Output of a DFT surrogate for real and hypothetical materials (not first-principles results).

At the ML-r2SCAN level, YErHoDyO6 (#160) shows an electron effective mass m* of 0.56 m_e. According to ML-r²SCAN, without spin-orbit coupling, over all directions, GaCu3Si10O18 (#12) has an electron effective mass m* of 1.60 m_e. According to ML-r²SCAN, without spin-orbit coupling, over all directions, Zn2Be2Se3S (Pmn21) has an electron effective mass m* of 0.34 m_e. At the ML-r²SCAN+rVV10 level, In2ZnTeSe2S (#164) shows an electron effective mass m* of 0.153 m_e. At the ML-r²SCAN+rVV10 level, In2TlKCl8 (#34) shows an electron effective mass m* of 1.47 m_e. According to ML-r²SCAN+rVV10, Rb3La3PaS8 (R-3m) has an electron effective mass m* of 1.06 m_e. At the ML-r²SCAN+rVV10, without spin-orbit coupling, over all directions level, Al7Te10 (R32) shows an electron effective mass m* of 1.25 m_e. According to ML-r²SCAN+rVV10, ThSrLi2O4 (#10) has an electron effective mass m* of 0.80 m_e.